1. gadolinium orthoniobate (space group #166): ML-r²SCAN m$_{h}$* along c 2.9 mₑ
2. C14Li13NO5 (space group P-1): ML-r2SCAN+rVV10 shifted to the HSE06 gap Abbe number V$_{d}$ 10
3. BeGaSiN$_{3}$ (space group #21), at 300 K: ML-r²SCAN κ$_{lat}$ 79 W/mK
4. MgNiCuIn (space group #216): ML-r²SCAN mean sound velocity v$_{m}$ 2.8 km s⁻¹
5. CuZn$_{2}$TeO$_{6}$ (space group #73): ML-r2SCAN+U zero-point vibrational energy (ZPVE) 66 meV/atom
6. MgZn3Se4 (space group P-43m), Sm on Zn's site, in the growth that favours it most: ML-r2SCAN with HSE06 band edges (remark: further charges may be stable) formation energy at the VBM for charge state +1 -0.2 eV
7. Ti$_{5}$CP$_{4}$ (space group #166): ML-r²SCAN reflectivity at the dip 44 %
8. La$_{4}$Hf$_{4}$Cu$_{4}$O$_{11}$ (space group #139): ML-r²SCAN root-mean-square Fermi velocity 4.9 ×10⁵ m/s
9. C$_{4}$H$_{8}$N$_{4}$ (space group #14): ML-r²SCAN electron effective mass m$_{n}$* (density of states) 4 mₑ
10. K$_{2}$SnSi$_{3}$As$_{6}$ (space group #15): ML-r2SCAN shifted to the HSE06 gap η$_{max}$ of an ideal 0.5 μm thick solar cell (direct transitions only) 23 %
11. FeInBr5 (space group C2/c): ML-r2SCAN+U+rVV10 E(VB) − E(VB−1) in the spin channel of the valence-band maximum 0.10 eV
12. BePb$_{14}$Se$_{7}$Cl$_{16}$ (space group #9): ML-r2SCAN+rVV10 effective mass of electrons along the crystallographic c axis 0.7 mₑ
13. Tc$_{3}$Ge$_{2}$Bi$_{2}$ (space group #12): ML-r2SCAN+rVV10 crystal density 10 g/cm^3
14. La2Ir3 (space group Cmce): ML-r²SCAN elastic constant C$_{66}$ 30 GPa
15. GdCdTiSbO$_{7}$ (space group #74): ML-r²SCAN hole Fröhlich coupling constant 4
16. MgZr$_{2}$Pd$_{2}$ (space group #127): ML-r²SCAN imaginary part of the dielectric function at 633 nm 20
17. MgRu$_{2}$O$_{6}$ (space group #136): ML-r²SCAN elastic constant C$_{12}$ 190 GPa
18. Y3Ge2Sn (space group Pmc21): ML-r²SCAN ρλ along the worst axis 47 ×10⁻¹⁶ Ω m²
19. boron arsenide (100) on Ba$_{2}$ZnN$_{2}$ (001): ML-r2SCAN+rVV10 interfacial dipole energy 3.7 eV
20. Ag2Ni9Ge (space group P4/mmm): ML-r²SCAN imaginary part of the dielectric constant due to interband transitions at 1.5 eV 27
21. AlYO$_{2}$(CN$_{2}$) (space group #156): ML-r²SCAN intensity of the strongest infrared line 3426 km/mol
22. Mg$_{2}$IrAg (space group #225): ML-r²SCAN wavelength of the dip in reflectivity 452 nm
23. Na$_{6}$UMo$_{4}$O$_{18}$ (space group #2): ML-r2SCAN shifted to the HSE06 gap refractive index n$_{c}$ at 589 nm 1.9
24. CuZn$_{6}$AlSe$_{8}$ (space group #216): ML-r2SCAN+rVV10 maximum local moment m$_{max}$ 0.35 μ_B